monoclinic Ca3Ir2O7(100) surface (space group P2/c) / ML-r2SCAN meta-GGA / E_ads(H) from r2SCAN -0.16 eV
orthorhombic WTeO6 (space group Pmn21) / ML-DD-r2SCANH with spin-orbit coupling / estimated band gap Eg 4.01 eV
orthorhombic Ag3SbS4 (space group Pmn21), Ag diffusion via vacancies, ion charge: 1, path: the easiest / ML-HSE06 on a learned potential's paths / migration energy barrier 0.36 eV
CrNb3O9 (space group P21), (10-2) surface / ML-r2SCAN meta-GGA / ionization potential (IP) 6.52 eV
triclinic Sr2AcB3Ir2O12 (space group P-1) / ML-r2SCAN+rVV10 / bulk elastic modulus 130 GPa
TiRu(110)/TeO2(101) contact / ML-r2SCAN+rVV10 with HSE06 band edges (remark: this method failed a lab check) / Schottky barrier to the conduction band 1.51 eV
YPt3/Ge(001) stack / ML-r2SCAN meta-GGA / interface energy 0.02 J/m^2
bilayer RhSe / ML-r2SCAN+rVV10 (remark: this method failed a lab check) / work of adhesion (Wad) 0.541 J/m^2
interface between V(110) and V2C(111) / ML-r2SCAN+rVV10 (remark: this method failed a lab check) / separation work 4.86 J/m^2
Zr0.45Cu0.3Ti0.18Ta0.07 amorphous alloy / ML-r2SCAN meta-GGA (remark: a learned potential made the glass) / volumetric mass density 7.36 g cm⁻³
monoclinic Sr2NpHfS6 (space group P21/c) / ML-HSE06 hybrid DFT / optical permittivity ε_opt 6.13
hexagonal Y2RhBi2Te(11-22) surface (space group P63/mmc) / ML-r2SCAN meta-GGA / workfunction 3.85 eV